Task: estimate the ML-r²SCAN result for La₃ZrAlN₂ (P1̄, No. 2) (remark: probably metallic, and in good metals electrons carry most of the heat).
Answer: κ_min 0.676 W/m·K

Q: What does ML-r²SCAN give for Pu2P3 (Fmmm)?
A: The min(E_non-FM) − EFM is -3 meV per magnetic atom.

Q: What does ML-r²SCAN give for Sr₂InScO₅ (Cmc2₁, No. 36)?
A: The first-order pressure coefficient of the electronic gap is 26 meV/GPa.

Task: estimate the ML-r²SCAN result for PrAuSb (P6₃/mmc, No. 194).
Answer: T_Debye 225 K

Task: estimate the ML-r²SCAN result for Al4Ti (P-421c).
Answer: electronic density of states at the Fermi level N(EF) 0.408 per eV per atom

Q: What does ML-r²SCAN give for ZrO3 (R-3c)?
A: The S-wave velocity VS is 3.63 km s⁻¹.

Q: What does ML-r2SCAN+rVV10 give for NaCdAgHgBr₆ (P1̄, No. 2)?
A: The valence-band density-of-states effective mass is 3.88 m_0.

Q: What does ML-r²SCAN give for MgSIr₂ (P4/mmm, No. 123)?
A: The minimum unscreened plasma energy over polarizations is 4.27 eV.

Q: What does ML-r2SCAN+rVV10 give for Pm-3m Ca3PN(110) on F-43m BN(100), fit 2?
A: The dipole-induced potential shift at the interface is -3.05 eV.

Task: estimate the ML-r2SCAN+rVV10 result for Ca₂Mg₃BeGa₃As₇ (P4̄m2, No. 115) (300 K).
Answer: lattice contribution to the thermal conductivity 3.32 W/m·K

Q: What does ML-r²SCAN give for Ca₆MoWO₁₂ (P2₁2₁2, No. 18)?
A: The electron effective mass for density of states calculations is 4.7 m_0.

Q: What does ML-r²SCAN give for Ba₂Zr₂ZnCu₃Sn₆Rh₂ (I4/m, No. 87)?
A: The single-crystal elastic constant C12 is 54 GPa.

Task: estimate the ML-r²SCAN result for AgCuIn₂S₄ (Pc, No. 7).
Answer: max. e31,f (clamped film) 0.38 C/m²

Task: estimate the ML-r²SCAN result for MgNb₂Ag₂Ir₉Au₈ (P4/mmm, No. 123).
Answer: width of the energy range where the principal components of Re ε differ in sign 0.000 eV

Task: estimate the ML-r2SCAN+rVV10 shifted to the HSE06 gap result for C₅H₁₈Si₉N (P1̄, No. 2).
Answer: ideal solar cell efficiency for a 0.5 μm thick absorber with direct absorption only 0.3 %

Q: What does ML-r²SCAN give for SrCa₆Pd₃O₁₂ (P2/c, No. 13)?
A: The atomic volume is 12.8 Å³/atom.